Estimates, from a fitted model

For each compound: ML-estimated elastic modulus [gigapascals]; ML-estimated atomic volume [Å³]
Ti0.36Ta0.43V0.084Ni0.126C 433 10.39
Co3.04Al0.616Si0.264Ta0.08 188 11.50
BeP 200 12.98
K0.1Rb0.9O2 19.2 21.0
Pt0.9Co0.1As2 211 17.67
SmCr0.7701Co0.1359Ge3 141 18.13
Sr0.92Zn0.08S 80 26.5
Al0.8Fe3.792Co2.528W0.88 213 12.09
MoZrTaNbC4 463 11.26
Nd6Y23 53 33.0
cubic Ti0.1W0.9C (space group Fm-3m) 578 10.51
Zr0.6Ti1.4O4 223 10.85
Sr3PrIr2O9 122 13.87
Ti0.63Hf0.27Cr1.98Mo0.12 198 14.15
rhombohedral GaClO3 (space group R3m) 50 14.28
Mn2RhGa2 (space group Cmmm) 164 14.09
Zn8Ce5 67 23.0
Nb2Co 181 15.48
Ta0.36Fe0.64 280 13.22
GdTi6Pt10 193 16.05
Tm0.98Er0.02 72 30.3
cubic MoBi6 (space group Fm-3m) 41.1 30.2
InAsWO6 100 13.03
Fe0.8Co6.32W0.836Zr0.044 253 11.52
tetragonal Ca1.4Sr0.6ZnSi2O7 (space group P-421m) 112 12.94
Ba5Sr2In2IrClO13 108 16.51
SnNi3Ge2 151 14.51
ZrTiC3W 470 11.12
Fe6Ni16Si7 205 11.24
Ba0.42Ni4Sb7.25Sn4.75 111 23.0
SnMn5 137 14.51
Ca6N12PtRu2 121 13.88